Learned estimates of DFT results for materials that may not exist (not simulated directly).

With ML-r2SCAN, we obtain for MnGe4O9 in No. 150 a vib. free energy (200 K) of 68.0 meV/atom.